# Machine-learning estimates for materials that may not exist (not simulated directly)

C6H4CsNO3 [P21/c], Se-on-O substitution by ML-r2SCAN+rVV10 with HSE06 band edges (remark: further charges may be stable) → (+/0) CTL above the VBM 0.70 eV
LaAlO3 [P63cm], Si on Al's site by ML-r2SCAN with HSE06 band edges (remark: further charges may be stable) → (+/0) CTL above the VBM 4.63 eV
Li15Ag2Au3Se10 [C2], Mg on Li's site by ML-DD-RSH-CAM (remark: further charges may be stable) → (+/0) CTL above the VBM 2.66 eV
AuOF [R-3], Cl-on-O substitution by ML-hybrid DFT (HSE06) (remark: further charges may be stable) → (+/0) CTL above the VBM 2.15 eV
Sr2TeF2 [I4/mmm], interstitial Sr by ML-r2SCAN with HSE06 band edges (remark: further charges may be stable) → (+/0) CTL above the VBM 2.96 eV
SrFeTeMo3O14 [C2], O vacancy by ML-DD-RSH-CAM (remark: further charges may be stable) → (+/0) CTL above the VBM 2.20 eV
hafnium trisulfide [P21/m], I-on-S substitution by ML-r2SCAN+rVV10 with HSE06 band edges (remark: further charges may be stable) → (+/0) CTL above the VBM 1.79 eV
Li2CN2 [I4/mmm], O on N's site by ML-hybrid DFT (HSE06) (remark: further charges may be stable) → (+/0) CTL above the VBM 3.10 eV
La2Se6O21 [P-1], Mg-on-La substitution by ML-r2SCAN+rVV10 with HSE06 band edges (remark: further charges may be stable) → (+/0) CTL above the VBM 1.29 eV
Sc4C2OS [I-4], S monovacancy by ML-DD-RSH-CAM (remark: further charges may be stable) → (+/0) CTL above the VBM 1.00 eV
MgZnSn2O6 [R3], interstitial O by ML-r2SCAN with HSE06 band edges (remark: further charges may be stable) → (+/0) CTL above the VBM 1.16 eV
SnAs3Pb2O9F3 [P21/c], Cl on O's site by ML-hybrid DFT (HSE06) (remark: further charges may be stable) → (+/0) CTL above the VBM 2.78 eV
Cs4K2V3P3O18 [I41/a], P-on-O antisite defect by ML-r2SCAN with HSE06 band edges (remark: further charges may be stable) → (+/0) CTL above the VBM 2.83 eV
CsTmS2 [R-3m], Ca-on-S substitution by ML-r2SCAN+rVV10 with HSE06 band edges (remark: further charges may be stable; 4f levels left out) → (+/0) CTL above the VBM 2.78 eV
Bi2O2(SO4) [C2/c], Ni on Bi's site by ML-r2SCAN with HSE06 band edges (remark: further charges may be stable) → (+/0) CTL above the VBM 0.51 eV
Ca2Sb2O7 [Imma], Te on Sb's site by ML-hybrid DFT (HSE06) (remark: further charges may be stable) → (+/0) CTL above the VBM 3.20 eV